These calculated values have been blurred a little, so none is exact.

Property: p-type Schottky barrier height; system: CdZnTe$_{2}$(001) with a Ta$_{3}$B$_{4}$ overlayer (remark: this method failed its lab check); approximate r2SCAN with HSE06 band edges value: 0.68 eV.
In approximate r2SCAN with HSE06 band edges, the p-type Schottky barrier height associated with crystalline Ti$_{3}$TaC$_{4}$ on zirconia, with 4.5 O/nm² at the interface (remark: a learned potential made the glass; doubtful) is 4.44 eV.
According to approximate r2SCAN+rVV10 with HSE06 band edges, the p-type Schottky barrier height for aluminum(110)/single-layer molybdenum ditelluride (remark: this method failed a lab check: a barrier's change between two contacts, against spectra) equals about 1.1 eV.
The approximate r2SCAN with HSE06 band edges prediction for the p-type Schottky barrier height of HfGe2 on InP(110) (remark: this method failed a lab check: a barrier's change between two contacts on one III–V crystal; this method failed a lab check: a barrier's change between two nitrides or other such compounds on Si or Ge) is about 1.4 eV.
The p-type Schottky barrier height for the tantalum nitride (10$\bar{1}$0) [P$\bar{6}$2m]/lutetium niobate (110) contact (remark: this method failed a lab check: a barrier's change between two metals on one substrate), according to approximate r2SCAN+rVV10 with HSE06 band edges, is 3.8 eV.
What does approximate r2SCAN with HSE06 band edges give for the p-type Schottky barrier height of silicon(110) with a Pt$_{5}$Ga$_{3}$ overlayer (remark: this method failed its lab check)? about 0.05 eV.
The approximate r2SCAN with HSE06 band edges data give the p-type Schottky barrier height for silicon(001) with a Sr$_{5}$Si$_{3}$ overlayer, with interfacial Ga (remark: this method failed its lab check) as about 0.93 eV.
